Machine-learning estimates, not calculations

zinc-blende GaAs in F-43m, C on Ga's site next to Na on Ga's site by ML-estimated HSE06 => pairing energy ((C<sub>Ga</sub>–Na<sub>Ga</sub>)[-1] from C<sub>Ga</sub>[+1] + Na<sub>Ga</sub>[-2], isolated defects minus complex) 1.08 eV
wurtzite BeO in P63mc, N on O's site next to interstitial K by ML-estimated HSE06 (remark: shallow levels aren't counted) => (+1/0) CTL above the VBM 1.94 eV
anatase titanium dioxide, rhenium hopping between interstitial positions, q=+3 by ML-r²SCAN => migration barrier 1.83 eV
monoclinic zirconia, boron-on-zirconium substitution complexed with a calcium-on-zirconium substitution by estimated HSE06 => pairing energy (Fermi energy at the conduction band edge, isolated defects minus complex) 0.04 eV
rhombohedral LaAlO3 in R-3c, Lu on La's site next to a vacancy of Al by surrogate HSE06 => pairing energy ((Lu<sub>La</sub>–Vac<sub>Al</sub>)[-3] from Lu<sub>La</sub>[0] + Vac<sub>Al</sub>[-3], isolated defects minus complex) 0.12 eV
α-quartz germanium dioxide in P3<sub>1</sub>21, nitrogen-on-oxygen substitution complexed with a titanium-on-germanium substitution by surrogate HSE06 => pairing energy (neutral defects, isolated defects minus complex) -0.24 eV
tetragonal SrTiO3 in I4/mcm, Na on Sr's site next to W on Sr's site by ML-estimated HSE06 (remark: shallow levels aren't counted) => (+1/0) CTL above the VBM 3 eV
rock-salt magnesium oxide, magnesium-vacancy-assisted migration of magnesium-site germanium, q=0 by ML-r²SCAN => migration barrier 2.56 eV
β-gallium oxide, tungsten-on-gallium substitution complexed with interstitial gallium by surrogate HSE06 => pairing energy ((W<sub>Ga</sub>–Ga<sub>i</sub>)[+6] from W<sub>Ga</sub>[+3] + Ga<sub>i</sub>[+3], isolated defects minus complex) -2.52 eV
2H-tungsten diselenide, molybdenum-on-tungsten substitution complexed with a strontium-on-tungsten substitution by surrogate HSE06 => pairing energy (Fermi energy at the conduction band edge, isolated defects minus complex) -0.11 eV
HfZrO4 in Pc, Lu on Hf's site next to Mg on Hf's site, an ordered alloy by ML-predicted HSE06 (remark: shallow levels aren't counted) => (-1/-3) CTL above the VBM 1.54 eV
bixbyite indium oxide in Ia-3, molybdenum-on-indium substitution complexed with vanadium at an interstitial site by estimated HSE06 => pairing energy ((Mo<sub>In</sub>–vanadium<sub>i</sub>)[+3] from Mo<sub>In</sub>[+1] + vanadium<sub>i</sub>[+2], isolated defects minus complex) -0.49 eV
3C-silicon carbide in F-43m, arsenic-on-carbon substitution complexed with a nitrogen-on-silicon substitution by surrogate HSE06 => pairing energy (neutral defects, isolated defects minus complex) 1.58 eV
BN in F-43m, Be on B's site next to interstitial Cu by surrogate HSE06 (remark: shallow levels aren't counted) => (0/-2) CTL above the VBM 5.62 eV
ceria (CeO2) in Fm-3m, Fe on Ce's site next to a vacancy of Ce by ML-estimated HSE06 (remark: shallow levels aren't counted) => (+1/0) CTL above the VBM 0.95 eV
monoclinic HfO2 in P21/c, C on O's site next to interstitial Co by ML-HSE06 => pairing energy ((C<sub>O</sub>–Co<sub>i</sub>)[-1] from C<sub>O</sub>[-2] + Co<sub>i</sub>[+1], isolated defects minus complex) 1.45 eV
wurtzite gallium nitride in P6<sub>3</sub>mc, calcium-on-gallium substitution complexed with a germanium-on-gallium substitution by ML-HSE06 => pairing energy (Fermi energy at the conduction band edge, isolated defects minus complex) 0.56 eV
rock-salt tantalum carbide, carbon-vacancy-assisted migration of carbon-site silver by ML-predicted r²SCAN => migration barrier 4.13 eV
wurtzite ZnO in P63mc, C on O's site next to interstitial Na by ML-HSE06 => pairing energy (Fermi energy at the conduction band edge, isolated defects minus complex) 0.77 eV
zinc-blende AlAs in F-43m, interstitial Ni next to interstitial O by ML-estimated HSE06 (remark: shallow levels aren't counted) => (+1/0) CTL above the VBM 0.53 eV
cubic indium phosphide in F-43m, potassium-on-indium substitution complexed with an yttrium-on-indium substitution by ML-predicted HSE06 (remark: shallow levels aren't counted) => (-1/-2) CTL above the VBM 0.58 eV
monoclinic IGZO (InGaZnO<sub>4</sub>) in P2/m, magnesium-on-indium substitution complexed with fluorine at an interstitial site, ordered alloy phase by estimated HSE06 (remark: shallow levels aren't counted) => (0/-1) CTL below the CBM 2.02 eV
c-boron arsenide, iron-on-boron substitution complexed with nickel at an interstitial site by surrogate HSE06 => pairing energy ((Fe<sub>B</sub>–Ni<sub>i</sub>)[+1] from Fe<sub>B</sub>[+1] + Ni<sub>i</sub>[0], isolated defects minus complex) 0.31 eV
cubic yttrium oxide in Ia-3, sodium-on-yttrium substitution complexed with a zirconium-on-yttrium substitution by surrogate HSE06 => pairing energy ((Na<sub>Y</sub>–Zr<sub>Y</sub>)[-2] from Na<sub>Y</sub>[-2] + Zr<sub>Y</sub>[0], isolated defects minus complex) 0.21 eV
beta-silicon nitride, boron-on-silicon substitution complexed with a tantalum-on-silicon substitution by ML-HSE06 => pairing energy ((B<sub>Si</sub>–Ta<sub>Si</sub>)[-2] from B<sub>Si</sub>[-1] + Ta<sub>Si</sub>[-1], isolated defects minus complex) -0.08 eV
tetragonal tin monoxide, bromine hopping between interstitial positions, q=-1 by ML-HSE06 => migration barrier 0.25 eV
rock-salt titanium nitride, nitrogen-vacancy-assisted migration of nitrogen-site copper by ML-r²SCAN => migration barrier 3.28 eV
diamond-cubic Ge in Fd-3m, S on Ge's site next to interstitial O by ML-estimated HSE06 => pairing energy ((S<sub>Ge</sub>–O<sub>i</sub>)[0] from S<sub>Ge</sub>[0] + O<sub>i</sub>[0], isolated defects minus complex) 0.62 eV
CuAu-I ordered In<sub>0.5</sub>Ga<sub>0.5</sub>As, titanium-on-gallium substitution complexed with an indium vacancy defect, ordered alloy phase by ML-HSE06 (remark: shallow levels aren't counted) => acceptor ionization energy (0/-1) 0.2 eV
diamond (carbon), substitutional sulfur complexed with substitutional tellurium by ML-HSE06 => pairing energy ((S<sub>C</sub>–Te<sub>C</sub>)[0] from S<sub>C</sub>[0] + Te<sub>C</sub>[0], isolated defects minus complex) 2.71 eV
zinc-blende ZnTe, zinc-vacancy-assisted migration of zinc-site yttrium, q=-1 by ML-predicted r²SCAN => migration barrier 1.48 eV
wurtzite aluminum nitride, sulfur-on-nitrogen substitution complexed with an yttrium-on-aluminum substitution by ML-estimated HSE06 (remark: shallow levels aren't counted) => (+1/0) CTL above the VBM 5.04 eV